Estimated by a model fitted to DFT

Vacancy-mediated rhenium diffusion on the zirconium sublattice in zirconia (ZrO2) (space group No. 137) (tetragonal, q = -1) was studied in ML-estimated HSE06, where its migration barrier equals 3.51 eV.
Diffusion of interstitial molybdenum in tungsten diselenide (WSe2) (space group No. 194) (bulk 2H, q = 0) was studied in estimated HSE06, where its migration barrier equals 1.59 eV.
Within estimated r2SCAN, diffusion of interstitial sulfur in gallium nitride (GaN) (space group No. 186) (wurtzite, q = -2) is found to have a migration barrier of 1.33 eV.
Diffusion of interstitial bromine in silica (SiO2) (space group No. 154) (α-quartz, q = -1) was studied in ML-r2SCAN, where its migration barrier equals 0.25 eV.
Within ML-estimated r2SCAN, Re migration by the vacancy mechanism in SiC (space group F-43m) (3C, on C's site, paired with a vacancy of C, charge -2) is found to have a migration barrier of 4 eV.
Diffusion of interstitial iron in silicon (Si) (space group No. 227) (diamond-cubic, q = +2) was studied in estimated r2SCAN, where its migration barrier equals 0.68 eV.
Within surrogate HSE06, diffusion of interstitial bromine in lanthanum oxide (La2O3) (space group No. 164) (hexagonal, q = -1) is found to have a migration barrier of 0.84 eV.
Vacancy-mediated gallium diffusion on the oxygen sublattice in YAG (Y3Al5O12) (space group No. 230) (garnet, q = -1) was studied in surrogate r2SCAN, where its migration barrier equals 3.31 eV.
Within ML-r2SCAN, diffusion of interstitial chromium in germanium dioxide (GeO2) (space group No. 152) (α-quartz, q = +4) is found to have a migration barrier of 1.09 eV.
Diffusion of interstitial tin in yttrium oxyfluoride (YOF) (space group No. 166) (rhombohedral, q = +4) was studied in estimated HSE06, where its migration barrier equals 2.57 eV.
Vacancy-mediated rhenium diffusion on the magnesium sublattice in magnesium oxide (MgO) (space group No. 225) (rock-salt, q = -2) was studied in surrogate r2SCAN, where its migration barrier equals 2.59 eV.
Within surrogate r2SCAN, Ga migration by the vacancy mechanism in TiN (space group Fm-3m) (rock-salt, on N's site, paired with a vacancy of N) is found to have a migration barrier of 3.57 eV.